Estimates for ideal, clean interfaces

With surrogate r²SCAN+rVV10, we obtain for the LaGa2(10-12) [P6/mmm]/ScSe(100) [Fm-3m] interface a work of separation of 1.09 J/m².